# Estimates from a network trained on simulations for materials that may not exist

La7YAl6B3P3Pd18 [R-3m] was studied in ML-r2SCAN, where its formation energy equals -0.93 eV per atom. Within ML-r2SCAN, Cu2LiK3F9 [P-3m1] is found to have a formation energy of -2.54 eV per atom. A neutral O-site vacancy (V_{O}) in AsSrO5 [Cc] (O-rich) was studied in ML-r2SCAN, where its defect formation enthalpy ΔH_f equals 0.19 eV. LiBSe2 [P41212] was studied in ML-HSE06, where its predicted E_gap equals 2.99 eV.